Q: What does ML-r²SCAN give for the (110) surface of Cu4MoO5 [F-43m] (from the bulk band edges)?
A: The IP is 5.05 eV.

Task: estimate the ML-HSE result for the (211) surface of SmCrO3 [Pnma] (from the bulk band edges) (remark: 4f levels left out).
Answer: IP 6.44 eV

Q: What does ML-HSE give for the (010) surface of ZrPtF6 [P2/c] (from the bulk band edges)?
A: The IP is 8.43 eV.

Task: estimate the ML-HSE result for the (010) surface of iron tantalum oxide FeTaO₄ [P2₁/c, No. 14] (from the bulk band edges).
Answer: IP 8.50 eV

Q: What does ML-HSE give for the (001) surface of Ca2SiO3Cl2 [I4/m] (from the bulk band edges)?
A: The IP is 8.07 eV.

Q: What does ML-r²SCAN give for Mg₃Sb₂O₈ (010) [C2/c, No. 15] (from the bulk band edges)?
A: The IP is 7.06 eV.

Q: What does ML-r2SCAN+rVV10 give for Ga₆H₈SnO₄ (010) [C2/c, No. 15] (from the bulk band edges)?
A: The IP is 5.82 eV.

Q: What does ML-r²SCAN give for the (110) surface of ScPtI [F-43m] (from the bulk band edges)?
A: The IP is 4.54 eV.

Q: What does ML-HSE give for the (100) surface of yttrium chromium sulfide Y₂CrS₄ [Pca2₁, No. 29] (from the bulk band edges)?
A: The IP is 5.32 eV.

Task: estimate the ML-r²SCAN result for Rh₂DyO₄Br (102) [P4/mmm, No. 123] (from the bulk band edges) (remark: 4f levels left out).
Answer: IP 5.33 eV

Q: What does ML-r²SCAN give for the (001) surface of HfTiO4 [I41/a] (from the bulk band edges)?
A: The IP is 7.93 eV.

Task: estimate the ML-r2SCAN+rVV10 result for the (001) surface of barium lithium telluride BaLi₄Te₃ [P4/mmm, No. 123] (from the bulk band edges).
Answer: IP 3.00 eV

Q: What does ML-r²SCAN give for the (100) surface of MgBeGe2P4 [I-4] (from the bulk band edges)?
A: The IP is 5.39 eV.

Task: estimate the ML-r²SCAN result for the (010) surface of ScSbO2(SeO3)2 [P21/c] (from the bulk band edges).
Answer: IP 7.38 eV

Q: What does ML-r²SCAN give for the (001) surface of zinc vanadium nitride Zn₂VN₃ [C2/c, No. 15] (from the bulk band edges)?
A: The IP is 5.15 eV.

Task: estimate the ML-HSE result for TaLiGe₁₁Se₈O₇ (001) [P2, No. 3] (from the bulk band edges).
Answer: IP 5.38 eV